Estimates for ideal, clean interfaces

Formula & Method & Remark & Separation work [J/m²] \\
\hline
P4/mbm RbAlF4(001) on Fd-3m ZnAl2S4(100) & ML-predicted r²SCAN+rVV10 & - & 0.18 \\
orthorhombic Ir2Si(001)/tetragonal LaOCl(001) stack & ML-predicted r²SCAN+rVV10 & this method failed a lab check: work of separation & 0.46 \\
AlB2-type ThNi2(0001)/orthorhombic Bi2O2S(021) stack & ML-predicted r²SCAN+rVV10 & this method failed a lab check: work of separation & 3.27 \\
Fm-3m ThP(100) on Cmcm YGe3(021) & ML-predicted r²SCAN+rVV10 & - & 1.29 \\